Estimates, from a fitted model

For each compound: ML-estimated enthalpy of formation [eV/atom]; ML-estimated average atomic volume [Å³ per atom]
AlI: -0.49 33
OsIn₃Al₃O₁₁: -2.37 10.6
V0.3Nb0.7S4: -0.68 23
NbAl2: -0.40 16.1
TeI2 (P-3m1): -0.09 40
Au₃Tl: -0.02 18.7
AgH₂ClO: -0.82 13.7
CaCF₆: -2.91 15.7
Fe₅In₃O₁₂: -1.77 11.5
NdKCs₂Cl₆: -2.48 36
MgRb₃O₂: -1.48 24
lead monobromide: -0.69 33
K₂SeO₃: -1.67 18.6
manganese diphosphide: -0.46 13.3
WLa₂Ba₃O₉: -3.19 16.4
Mg2Pd: -0.51 18.5